Estimated by a model fitted to DFT

1. Cu(110) (Fm-3m) covered by CoAl(100) (Pm-3m): surrogate r2SCAN+rVV10 work of separation 4.34 J/m2
2. MgF₂(100) (P4₂/mnm) covered by Sc₃InN(110) (Pm-3m): surrogate r2SCAN+rVV10 (remark: this method failed a lab check: work of separation) work of separation 1.06 J/m2
3. ZrN(100) (Fm-3m) covered by Ti₂N(111) (P4₂/mnm): surrogate r2SCAN+rVV10 work of separation 2.59 J/m2
4. YTaO₄(010) (P2/c) covered by Ta₃AlC₂(0001) (P6₃/mmc): surrogate r2SCAN+rVV10 (remark: this method failed a lab check: work of separation) work of separation 1.68 J/m2
5. Ni₃P(110) (I-4) covered by Nb₃Te(111) (Pm-3n): surrogate r2SCAN+rVV10 work of separation 3.42 J/m2
6. TiW(100) (Fd-3m) [bcc (100)] covered by TiN(100) (Fm-3m): surrogate r2SCAN+rVV10 work of separation 2.36 J/m2
7. MoO₂(101) (P4₂/mnm) covered by NiSb(10-10) (P6₃/mmc): surrogate r2SCAN+rVV10 work of separation 1.3 J/m2
8. MgAl₂O₄(100) (Fd-3m) covered by Ba₃TiS₅(001) (I4/mcm): surrogate r2SCAN+rVV10 work of separation 1.94 J/m2